Surrogate-model predictions for materials that may not exist:

ML-r²SCAN run on Ba2 Ga1 In4 Si3 [No. 115] finished: plasma frequency = 4.45 eV